ML estimates for possibly hypothetical materials:

According to ML-DFT (r2SCAN), CaFeCrGe2 (I-4m2) has an elastic anisotropy (universal index) of 0.16.
According to ML-r2SCAN+U+rVV10 shifted to the HSE06 gap, Mo2O2Te3Se4Cl8 (Cc) has a RI (long-wavelength limit) of 2.5.
According to ML-DFT (r2SCAN), La2Ag3 (I4/mmm) has a plasmonic quality factor −ε_1/ε_2 at 633 nm of 0.4.
At the ML-r2SCAN+rVV10 level, Cs4RbKAs2 (P-6m2) shows a m_e* in the ab plane of 0.22 mₑ.